Estimated by a model fitted to DFT

{"formula": "zircon-type ZrSiO4", "case": "complex formed by a substitutional tin impurity at the silicon site and a substitutional strontium impurity at the zirconium site", "xc": "ML-estimated HSE", "remark": "shallow levels aren't counted", "transition level below conduction band (0/-2) [eV]": 5.29}
{"formula": "monoclinic InGaZnO4", "sg": "No. 10", "case": "complex formed by a substitutional fluorine impurity at the oxygen site and a substitutional sodium impurity at the indium site, an ordered alloy", "xc": "ML-predicted HSE", "remark": "shallow levels aren't counted", "transition level below conduction band (0/-1) [eV]": 2.36}
{"formula": "2H-WS2", "sg": "P63/mmc", "case": "Cd on W's site next to N on S's site", "xc": "ML-predicted HSE", "remark": "shallow levels aren't counted", "transition level below conduction band (0/-1) [eV]": 1.25}
{"formula": "monoclinic HfO2", "sg": "P21/c", "case": "interstitial N next to interstitial Na", "xc": "ML-predicted HSE", "remark": "shallow levels aren't counted", "transition level below conduction band (+2/0) [eV]": 3.43}
{"formula": "monoclinic HfZrO4", "sg": "No. 7", "case": "complex formed by a substitutional silicon impurity at the hafnium site and potassium in an interstitial position, an ordered alloy", "xc": "ML-predicted HSE", "remark": "shallow levels aren't counted", "transition level below conduction band (+1/0) [eV]": 0.72}
{"formula": "cubic Y2O3", "sg": "Ia-3", "case": "Cl on O's site next to Li on Y's site", "xc": "ML-HSE", "remark": "shallow levels aren't counted", "transition level below conduction band (+2/+1) [eV]": 5.2}
{"formula": "diamond cubic Si", "sg": "Fd-3m", "case": "interstitial Co next to interstitial Si", "xc": "ML-predicted HSE", "remark": "shallow levels aren't counted", "transition level below conduction band (+1/0) [eV]": 0.58}
{"formula": "ceria (CeO2)", "sg": "No. 225", "case": "complex formed by a substitutional arsenic impurity at the oxygen site and a substitutional titanium impurity at the cerium site", "xc": "ML-estimated HSE", "remark": "shallow levels aren't counted", "transition level below conduction band (+5/+3) [eV]": 2.02}
{"formula": "beta-Ga2O3", "sg": "No. 12", "case": "complex formed by a substitutional beryllium impurity at the gallium site and a substitutional yttrium impurity at the gallium site", "xc": "ML-HSE", "remark": "shallow levels aren't counted", "transition level below conduction band (0/-1) [eV]": 2.94}
{"formula": "rhombohedral perovskite LaAlO3", "case": "complex formed by a substitutional tantalum impurity at the aluminum site and fluorine in an interstitial position", "xc": "estimated HSE", "remark": "shallow levels aren't counted", "transition level below conduction band (+1/0) [eV]": 0.82}
{"formula": "α-Al2O3", "sg": "No. 167", "case": "complex formed by a substitutional phosphorus impurity at the oxygen site and iron in an interstitial position", "xc": "ML-predicted HSE", "remark": "shallow levels aren't counted", "transition level below conduction band (+6/+5) [eV]": 7.42}
{"formula": "wurtzite AlN", "sg": "No. 186", "case": "complex formed by a substitutional arsenic impurity at the nitrogen site and a substitutional lutetium impurity at the aluminum site", "xc": "ML-predicted HSE", "remark": "shallow levels aren't counted", "transition level below conduction band (+2/+1) [eV]": 4.62}
{"formula": "BN", "sg": "F-43m", "case": "Na on B's site next to interstitial Na", "xc": "ML-HSE", "remark": "shallow levels aren't counted", "transition level below conduction band (+1/0) [eV]": 5.03}
{"formula": "B1 MgO", "case": "complex formed by a substitutional titanium impurity at the magnesium site and chlorine in an interstitial position", "xc": "ML-estimated HSE", "remark": "shallow levels aren't counted", "transition level below conduction band (+1/0) [eV]": 2.54}